These calculated values have been blurred a little, so none is exact

Compound & Symmetry & Case & Method & Remark & Result \\
\hline
MgO & No. 225 & H$_{i}$–Sc$_{Mg}$ & approximate hybrid DFT (HSE06) & - & E$_{bind}$ (E$_F$ = E$_v$ + E$_g$/2, energy cost of separating the pair) -0.11 eV \\
monoclinic HfO$_2$ & No. 14 & Si$_{Hf}$ defect & approximate hybrid DFT (HSE06) & some electrons of Si_Hf(-2) may be the host's own & (1-/2-) charge transition level above the VBM 5.01 eV \\